ML estimates for real and hypothetical materials (not calculations).

At the ML-r2SCAN level, Li3Hf6V3S12O5 (Cmcm) shows a C44 of 34 GPa.